The following values are all machine-learning estimates of the named functional's results, rather than calculations or measurements. Some random noise has been added.

Our ML-HSE06 hybrid DFT estimate of the interstitial trapping energy (energy before capture minus energy after, neutral charge states throughout) for an extra tantalum atom between lattice sites added to the GaV complex in diamond cubic Si (Fd-3m) is about 3.1 eV.
With the ML-HSE06 hybrid DFT functional, the E_bind (energy cost of separating the pair) for neutral pair from neutral constituents for the (Br_Si–Ga_Si) defect complex in zinc blende SiGe (ordered alloy structure) works out to 1.5 eV.
Applied to Co on Ge's site next to Cr on Ge's site in diamond-cubic Ge (Fd-3m), ML-HSE06 hybrid DFT gives the E_bind for neutral pair from neutral constituents (positive if bound) as 1.4 eV.
The predicted capture energy (drop in energy on adding one neutral interstitial to the neutral cluster) for an interstitial nickel atom trapped by the dopant-decorated vacancy Ge2V in diamond cubic elemental silicon, using ML-HSE06 hybrid DFT, is 3.9 eV.
The short answer is that the ML-HSE06 hybrid DFT association energy (neutral defects, > 0 is attractive) for an interstitial nitrogen atom next to a bromine substitutional on germanium in zinc-blende SiGe (an ordered alloy) is 2.5 eV.
For the complex binding energy (positive means attraction) for neutral pair from neutral constituents for a defect pair of a Pt interstitial and a substitutional Mg impurity in diamond cubic elemental silicon, the ML-HSE06 hybrid DFT value is 3.30 eV.
